Machine-learning estimates, not calculations

ML-HSE run on monoclinic HfO2 (P21/c), Al–Br complex (Al_Hf–Br_O) (remark: shallow levels aren't counted) finished: (2+/0) CTL above the VBM = 1.13 eV